Machine-learning estimates for possibly hypothetical materials

At the ML-r²SCAN level, Mg2VS3 (P-3m1) shows an electronic contribution to the dielectric constant from r2SCAN of 6.14. At the ML-r²SCAN level, Mg3Ag7Ge3AsSe12S3 (Cm) shows an electronic contribution to the dielectric constant from r2SCAN of 8.1. At the ML-r²SCAN level, Ag12Hg5PdGe6S24 (P1) shows an electronic dielectric constant of 8.2. At the ML-HSE level, YBi2OsO7 (Amm2) shows an electronic dielectric constant of 6.35. According to ML-r²SCAN, Zn2Si5O12 (C2) has an electronic contribution to the dielectric constant from r2SCAN of 2.48. According to ML-HSE, HfO(NO3)2 (hafnium(IV) oxynitrate) (C2/c) has an electronic dielectric constant of 2.69. According to ML-HSE, Cs3As4OBr6F7 (P1) has an electronic dielectric constant of 2.66. According to ML-HSE, CaTcO3 (Pnma) has an electronic dielectric constant of 5.91. According to ML-HSE, C32H30N4O4 (P-1) has an electronic dielectric constant of 3.04. At the ML-r²SCAN level, Ca3Gd2S4O14 (Cm) shows an electronic contribution to the dielectric constant from r2SCAN of 3.23. According to ML-r²SCAN, SrWO4 (strontium tungsten oxide) (I41/a) has an electronic dielectric constant of 3.34. At the ML-r2SCAN and r2SCAN+rVV10 level, Cs3AgTe2 (Imma) shows an electronic dielectric constant of 4.03. According to ML-r²SCAN, MgIn2S4 (Imma) has an electronic contribution to the dielectric constant from r2SCAN of 6.08. According to ML-HSE06, on the structure from r2SCAN+U, Bi2AsGaS6 (Pc) has an electronic dielectric constant of 7.80. According to ML-HSE06, on the structure from r2SCAN+U, CoTa2O6 (cobalt(II) tantalate) (C2) has an electronic dielectric constant of 4.74. At the ML-r²SCAN level, GaSc7O12 (P63/mmc) shows an electronic dielectric constant of 4.22.